At the ML-DFT (r2SCAN) level, Ge(001) contacted by Nb2Se3 shows an areal energy density of the interface of 0.9 J/m^2.
At the ML-DFT (r2SCAN) level, HfW2 on Ga2AsSb(110) shows an areal energy density of the interface of 0.6 J/m^2.
At the ML-DFT (r2SCAN) level, β-Ga2O3(100) contacted by Ti5Te4 shows an areal energy density of the interface of -2.6 J/m^2.
At the ML-DFT (r2SCAN) level, 4H-SiC(000-1) contacted by V3Pd shows an areal energy density of the interface of 1.4 J/m^2.
At the ML-DFT (r2SCAN) level, ZnO(10-10) contacted by ScIr shows an areal energy density of the interface of -1.8 J/m^2.
According to ML-DFT (r2SCAN), BP(001) contacted by V has an areal energy density of the interface of 0.6 J/m^2.
At the ML-DFT (r2SCAN) level, AlGaN2(0001) contacted by PdGa shows an areal energy density of the interface of 1.6 J/m^2.
At the ML-DFT (r2SCAN) level, AlN(10-10) contacted by VN shows an areal energy density of the interface of 1.9 J/m^2.
According to ML-DFT (r2SCAN), 3C-SiC(001) contacted by Ti3Cu4 has an areal energy density of the interface of 1.1 J/m^2.
At the ML-DFT (r2SCAN) level, InAlAs2(110) contacted by VPt shows an areal energy density of the interface of 0.8 J/m^2.
At the ML-DFT (r2SCAN) level, 4H-SiC(0001) contacted by TaV2 shows an areal energy density of the interface of 0.8 J/m^2.
At the ML-DFT (r2SCAN) level, ZnS(001) contacted by Ta3Sn shows an areal energy density of the interface of 0.7 J/m^2.
At the ML-DFT (r2SCAN) level, GaAs(001) contacted by CaAu5 shows an areal energy density of the interface of 0.2 J/m^2.
At the ML-DFT (r2SCAN) level, AlN(10-10) contacted by CuAl2 shows an areal energy density of the interface of 1.7 J/m^2.
According to ML-DFT (r2SCAN), N-terminated diamond(001) contacted by La2Sb has an areal energy density of the interface of 1.5 J/m^2.
At the ML-DFT (r2SCAN) level, 6H-SiC(000-1) contacted by TiS shows an areal energy density of the interface of 1.5 J/m^2.
According to ML-DFT (r2SCAN), InAs(001) contacted by WB2 has an areal energy density of the interface of 1.8 J/m^2.
According to ML-DFT (r2SCAN), AlGaAs2(001) contacted by PdGa5 has an areal energy density of the interface of 0.6 J/m^2.
At the ML-DFT (r2SCAN) level, H-terminated diamond(111) contacted by HfIr3 shows an areal energy density of the interface of 1.3 J/m^2.
According to ML-DFT (r2SCAN), 3C-SiC(110) contacted by BeCu has an areal energy density of the interface of 2.2 J/m^2.
At the ML-DFT (r2SCAN) level, Ti4P3 on AlGaN2(0001) shows an areal energy density of the interface of 0.3 J/m^2.
At the ML-DFT (r2SCAN) level, InGaAs2(110) contacted by WB2 shows an areal energy density of the interface of 1.8 J/m^2.
At the ML-DFT (r2SCAN) level, N-terminated diamond(001) contacted by ErS shows an areal energy density of the interface of 1.8 J/m^2.
According to ML-DFT (r2SCAN), 6H-SiC(000-1) contacted by Sc3Si5 has an areal energy density of the interface of 1.3 J/m^2.
At the ML-DFT (r2SCAN) level, Ge(111) contacted by Hf shows an areal energy density of the interface of -1.0 J/m^2.
At the ML-DFT (r2SCAN) level, PdGe on InP(001) shows an areal energy density of the interface of 0.7 J/m^2.
According to ML-DFT (r2SCAN), SiGe(110) contacted by Hf2Pd has an areal energy density of the interface of 0.3 J/m^2.
At the ML-DFT (r2SCAN) level, Pd on 6H-SiC(000-1) shows an areal energy density of the interface of -0.7 J/m^2.
According to ML-DFT (r2SCAN), InAs(001) contacted by YRh5 has an areal energy density of the interface of -0.6 J/m^2.
At the ML-DFT (r2SCAN) level, CdTe(001) contacted by C49-TiSi2 shows an areal energy density of the interface of 0.8 J/m^2.
According to ML-DFT (r2SCAN), Cd2SeTe(001) contacted by RuAl has an areal energy density of the interface of 0.9 J/m^2.
According to ML-DFT (r2SCAN), AlN(000-1) contacted by Rh has an areal energy density of the interface of 2.3 J/m^2.